Formula, Theory, Remark, Conduction band offset (second layer relative to the first layer) [eV]
junction between InGaAs (43.75% In) and Al0.75Ga0.25As0.5625Sb0.4375 on a (001) GaAs substrate, ML-HSE06 with spin–orbit coupling, this method failed a lab check, 0.51
junction between MgSeTe (25% Te) and AlGaSb (37.5% Al) on a (001) GaSb substrate, ML-HSE06 with spin–orbit coupling, this method failed a lab check, 0.01
junction between Al0.3125Ga0.6875As0.625Sb0.375 and InAsP (81.25% P) on a (110) Ge substrate, ML-HSE06 with spin–orbit coupling, this method failed a lab check, -0.40
junction between ZnCdTe (25% Zn) and MgTe on a (001) CdTe substrate, ML-HSE06 with spin–orbit coupling, this method failed a lab check, 0.94
In0.75Ga0.25P/Zn0.5625Cd0.4375Se0.625Te0.375 on ZnTe(110), ML-HSE06 with spin–orbit coupling, this method failed a lab check, 0.43
junction between In0.5625Al0.4375As0.75P0.25 and In0.5625Al0.1875Ga0.25As on a (001) In0.8125Al0.1875P substrate, ML-HSE06 with spin–orbit coupling, this method failed a lab check, -0.38
junction between InAlAs (93.75% In) and AlGaSb (43.75% Al) on a (001) InSb substrate, ML-HSE06 with spin–orbit coupling, this method failed a lab check, 1.00
In0.1875Al0.1875Ga0.625N/Al0.3125Ga0.6875N on Al0.5625Ga0.4375N(0001), ML-HSE06 with spin–orbit coupling, this method failed a lab check, 0.71
junction between InAs and Zn0.1875Cd0.8125Se0.5625Te0.4375 on a (001) GaSb substrate, ML-HSE06 with spin–orbit coupling, this method failed a lab check, 0.63
junction between InAlP (12.5% In) and AlGaAs (6.25% Al) on a (001) GaAs0.8125P0.1875 substrate, ML-HSE06 with spin–orbit coupling, this method failed a lab check, 0.28
junction between InAsP (25% P) and In0.0625Ga0.9375As0.125Sb0.875 on a (110) GaSb substrate, ML-HSE06 with spin–orbit coupling, this method failed a lab check, 0.63
junction between InGaAs (12.5% In) and Hg0.5625Zn0.4375S0.8125Te0.1875 on a (110) Ge substrate, ML-HSE06 with spin–orbit coupling, this method failed a lab check, -0.65